Approximate values: calculated results with some random noise added.

Density functional theory with approximate HSE06 puts the donor ionization energy (0/+1) for F on O's site next to Nb on Zr's site in monoclinic ZrO2 (P21/c) at 1.10 eV.
The short answer is that the approximate HSE06 transition level ε(−1/0) measured down from the CBM for a vacancy–C defect pair (VS–CS) in 2H-tungsten disulphide (P6_3/mmc, no. 194) is about 0.6 eV.
If approximate HSE06 is used for P on Ge's site next to P on Ge's site in zinc-blende SiGe (F-43m, an ordered alloy) (remark: P_Ge–P_Ge(0) can rearrange into a lower defect; P_Ge–P_Ge can rearrange into a lower defect), the resulting donor ionization energy (0/+1) is about -0.37 eV.
The transition level ε(−4/−2) measured down from the CBM that approximate HSE06 assigns to La on Hf's site next to P on Si's site in HfSiO4 (I41/amd) (remark: La_Hf–P_Si(-4) has rearranged away from the named sites; some electrons of La_Hf–P_Si(-4) may be the host's own; La_Hf–P_Si(-4) may not be converged) is 0.32 eV.
